Estimated by a model fitted to DFT

According to estimated HSE06 hybrid DFT, the complex formed by La-site Al and O-site Ga in A-type La2O3 has a binding energy (Al_La (q = +1) + Ga_O (q = +5) -> (Al_La-Ga_O) (q = +6), positive = bound) of 1.1 eV.
According to ML-predicted HSE06 hybrid DFT, C on N's site next to interstitial Na in h-BN [P63/mmc] has a binding energy (C_N (q = 0) + Na_i (q = +1) -> (C_N-Na_i) (q = +1), positive = bound) of 0.25 eV.
At the ML-estimated HSE06 hybrid DFT level, the complex formed by In-site Al and In-site Re in bixbyite In2O3 shows a binding energy (Al_In (q = 0) + Re_In (q = +2) -> (Al_In-Re_In) (q = +2), positive = bound) of 0.13 eV.
At the estimated r2SCAN meta-GGA level, Fe migration by the interstitial mechanism in Y3Al5O12 [Ia-3d] (garnet, charge +1) shows a migration barrier of 0.43 eV.
According to surrogate HSE06 hybrid DFT, C on O's site next to Nb on Si's site in alpha-quartz SiO2 [P3221] has a binding energy (Fermi level in the middle of the gap, positive = bound) of 1.6 eV.
According to ML-HSE06 hybrid DFT, the complex formed by Hf-site Al and Zr-site In in ordered Hf0.5Zr0.5O2 [Pc] (an ordered alloy) (remark: shallow levels aren't counted) has a (+1/0) charge transition level above the VBM of 0.53 eV.
According to surrogate HSE06 hybrid DFT, Sc on Si's site next to interstitial Cl in diamond cubic Si [Fd-3m] (remark: shallow levels aren't counted) has a (+2/+1) charge transition level above the VBM of 0.05 eV.
At the ML-estimated HSE06 hybrid DFT level, the complex formed by Sn-site Mg and Sn-site Sb in tetragonal SnO shows a binding energy (Fermi level at the conduction band minimum, positive = bound) of 0.5 eV.